Rough figures, taken from calculations and perturbed at random

{"formula": "β-Si₃N₄", "case": "P_Si-C_Si", "xc": "approximate DFT-HSE06", "transition level (-1/-3) below Ec [eV]": 0.69}
{"formula": "C-type Y₂O₃", "case": "Hᵢ-N_O", "xc": "approximate DFT-HSE06", "Eb (Fermi level in the middle of the gap, energy cost of separating the pair) [eV]": 1.69}
{"formula": "Cu2O", "sg": "Pn-3m", "case": "Cl on O's site next to Cl on O's site", "xc": "approximate DFT-HSE06", "remark": "the host may rearrange around Cl_O(-1)", "Eb (Cl_O⁻¹ + Cl_O⁰ ⇌ (Cl_O–Cl_O)⁻¹, energy cost of separating the pair) [eV]": 1.09}
{"formula": "anatase TiO₂", "sg": "#141", "case": "V_Ti-F_O", "xc": "approximate DFT-HSE06", "Eb (F_O⁺¹ + V_Ti⁻⁴ ⇌ (F_O–V_Ti)⁻³, energy cost of separating the pair) [eV]": 0.99}